Estimates, from a fitted model

The ML-estimated rigidity modulus of Rh<sub>0.75</sub>Pt<sub>0.25</sub> is 130 GPa (room temperature). The ML-estimated dielectric constant of SmNbCd2O6 is 19 (room temperature). The ML-estimated bandgap of La<sub>0.84</sub>Y<sub>0.16</sub>H<sub>3</sub> is 1.95 electron volts (room temperature). The ML-estimated energy of formation of VAl<sub>1.54</sub>Mn<sub>0.46</sub> (space group P6<sub>3</sub>/mmc, no. 194) is -0.26 eV atom⁻¹ (room temperature).